Predictions of a model fitted to DFT for materials that may not exist (not calculations):

| compound | method | interfacial dipole shift [eV] |
|---|---|---|
| VB2(10-11) on a hexagonal GaN(11-20) substrate | ML-r2SCAN+rVV10 | 0.48 |
| Cu15Si4(110) on a CuBr(110) substrate | ML-r2SCAN+rVV10 | -0.48 |
| BaSe3(100) on a hexagonal CdS(10-10) substrate | ML-r2SCAN+rVV10 | -0.32 |
| SnO2(110) on an AlInP2(100) [zincblende (110)] substrate | ML-r2SCAN+rVV10 | 0.64 |
| Fm-3m NaBr(100) on Fm-3m GeTe(110), fit 2 | ML-r2SCAN+rVV10 | -0.20 |
| R-3m Bi2Te3(0001) on I4/mcm KN3(001) | ML-r2SCAN+rVV10 | -0.04 |
| P-6m2 GaSe(0001) on F-43m AlP(110) | ML-r2SCAN+rVV10 | -0.09 |
| SnO2(101) on a CdSnP2(110) substrate | ML-r2SCAN+rVV10 | 0.75 |